Machine-learning estimates, not calculations

Formula	Functional	Remark	Work of separation [J/m²]
cubic LaRu2(100)/GdFeO3-type SrRuO3(100)	estimated r2SCAN+rVV10	-	3.16
cubic SrTl(110)/tetragonal MgSiAs2(001)	estimated r2SCAN+rVV10	this method failed a lab check: work of separation	1.35
face-centered cubic Al(100)/orthorhombic RuGa2(001)	estimated r2SCAN+rVV10	this method failed a lab check: work of separation	2.83
P63/mmc ScTe(10-10) on Fm-3m Ca(111)	estimated r2SCAN+rVV10	-	0.92